formula & theory & remark & static k value \\
\hline
non-crystalline (Al$_2$O$_3$)$_{0.527}$(MgO)$_{0.473}$ & ML-DFT-r2SCAN & a learned potential made the glass & 8.7 \\